At the ML-r2SCAN+rVV10 level, monolayer PdSe₂ supported on TiC(100) shows a work of separation without relaxation of 1.0 J/m². According to ML-r2SCAN+rVV10, monolayer PtS₂ supported on VSe₂ has a work of separation without relaxation of 0.3 J/m². At the ML-r2SCAN+rVV10 level, monolayer Bi₂Te₃ supported on CoSi₂(110) shows a work of separation without relaxation of 1.1 J/m². At the ML-r2SCAN+rVV10 level, monolayer antimonene supported on NbN(100) shows a work of separation without relaxation of 1.4 J/m². At the ML-r2SCAN+rVV10 level, monolayer SnS₂ supported on NbSe₂ shows a work of separation without relaxation of 0.2 J/m². According to ML-r2SCAN+rVV10, monolayer WS₂ supported on Nb₂CS₂ has a work of separation without relaxation of 0.3 J/m². According to ML-r2SCAN+rVV10, monolayer GaTe on NbSe2 has a work of separation without relaxation of 0.3 J/m². According to ML-r2SCAN+rVV10, monolayer MoSSe (Se side down) supported on Sb(0001) has a work of separation without relaxation of 0.2 J/m². According to ML-r2SCAN+rVV10, monolayer GeSe supported on Re(0001) has a work of separation without relaxation of 2.7 J/m². According to ML-r2SCAN+rVV10, monolayer SnSe supported on Os(0001) has a work of separation without relaxation of 2.5 J/m². At the ML-r2SCAN+rVV10 level, monolayer SnS₂ supported on Pt₃Sn(111) shows a work of separation without relaxation of 1.3 J/m². According to ML-r2SCAN+rVV10, monolayer GeS supported on IrO₂(110) has a work of separation without relaxation of 2.8 J/m². According to ML-r2SCAN+rVV10, monolayer PtTe₂ supported on Mg(10-10) has a work of separation without relaxation of 0.8 J/m². At the ML-r2SCAN+rVV10 level, monolayer HfSe₂ supported on RuO₂(110) shows a work of separation without relaxation of 0.3 J/m². According to ML-r2SCAN+rVV10, monolayer HfS₂ supported on Rh(111) has a work of separation without relaxation of 1.6 J/m². According to ML-r2SCAN+rVV10, monolayer SnS2 on NbC(100) has a work of separation without relaxation of 1.1 J/m². At the ML-r2SCAN+rVV10 level, monolayer MoSSe (S side down) supported on Nb₂CS₂ shows a work of separation without relaxation of 0.3 J/m². According to ML-r2SCAN+rVV10, monolayer BiOBr on graphite has a work of separation without relaxation of 0.3 J/m². At the ML-r2SCAN+rVV10 level, monolayer WSSe (Se side down) supported on V(110) shows a work of separation without relaxation of 1.5 J/m². At the ML-r2SCAN+rVV10 level, monolayer WSe₂ supported on Sb(01-12) shows a work of separation without relaxation of 0.3 J/m². According to ML-r2SCAN+rVV10, monolayer InSe supported on Ru(10-10) has a work of separation without relaxation of 3.7 J/m². According to ML-r2SCAN+rVV10, monolayer PtS₂ supported on Hf(0001) has a work of separation without relaxation of 4.9 J/m². According to ML-r2SCAN+rVV10, monolayer PtS₂ supported on Ru(0001) has a work of separation without relaxation of 2.0 J/m². According to ML-r2SCAN+rVV10, monolayer WSi₂N₄ supported on Pt₃Sn(111) has a work of separation without relaxation of 0.5 J/m². According to ML-r2SCAN+rVV10, monolayer WSe2 on TiC(100) has a work of separation without relaxation of 0.4 J/m². At the ML-r2SCAN+rVV10 level, monolayer BiOCl supported on Ni(111) shows a work of separation without relaxation of 0.5 J/m². According to ML-r2SCAN+rVV10, monolayer antimonene supported on Re(0001) has a work of separation without relaxation of 1.6 J/m². At the ML-r2SCAN+rVV10 level, monolayer Sb₂Te₃ supported on W(110) shows a work of separation without relaxation of 3.1 J/m². At the ML-r2SCAN+rVV10 level, monolayer SnO supported on ZrC(100) shows a work of separation without relaxation of 0.6 J/m². At the ML-r2SCAN+rVV10 level, monolayer h-BN on CoSi2(110) shows a work of separation without relaxation of 0.3 J/m².